Estimates for ideal, clean interfaces

Calculations on P-4m2 CdZnTe2(112) [zincblende (110)] on Fd-3m Ag2MoO4(110) with ML-estimated r²SCAN+rVV10 yield a W_sep of 0.72 J/m2.